# Values estimated by a neural network for materials that may not exist (not simulated directly)

With ML-r2SCAN meta-GGA, we obtain for YIr$_4$Se (space group Cmmm) (remark: probably metallic, and in good metals electrons carry most of the heat) a κ$_{min}$ of 0.765 W/(m K).